# Learned estimates of DFT results for known or invented materials (not first-principles results)

Crystal & Space group & Theory & A^U \\
\hline
LaBaSn$_2$ & P4/mmm & ML-DFT-r2SCAN & 0.70 \\
La$_2$Mn$_3$Cu$_9$P$_7$ & P$\bar{6}$ & ML-DFT-r2SCAN & 0.067 \\